# Learned estimates of DFT results for materials that may not exist (not first-principles results)

LaMn3In4O12 [Im-3] by ML-r²SCAN+U => hole mass 4.1 m_e
trigonal Ca$_5$H$_{20}$C$_{13}$S$_6$O$_3$ [P$\bar{3}$m1] by ML-r²SCAN+rVV10 => mean electron mass 1.65 m_e
triclinic CsVBiTe$_7$As [P$\bar{1}$], temperature: 300 K by ML-DFT (r2SCAN) => isotopically pure lattice thermal conductivity 0.37 W/(m K)
triclinic Ta$_8$ZnSi$_2$AuC$_4$ [P1] by ML-DFT (r2SCAN) => phonon-limited resistivity at 300 K 68 μΩ cm